Predictions of a model fitted to DFT for real and hypothetical materials (not first-principles results):

| Crystal | Symmetry | System | Functional | Median mean free path of heat carriers [nm] |
|---|---|---|---|---|
| CoCr₄MgO₁₂ | P6̄m2, No. 187 | for T = 300 K | ML-r²SCAN+U | 13 |